# Properties predicted by machine learning for materials that may not exist (not calculations)

When BL AgBr is calculated with ML-r²SCAN+rVV10 (remark: this method failed a lab check), the work of separation is 0.276 J/m².

When BL VSe(SeH)2 is calculated with ML-r²SCAN+rVV10 (remark: this method failed a lab check), the work of separation is 0.351 J/m².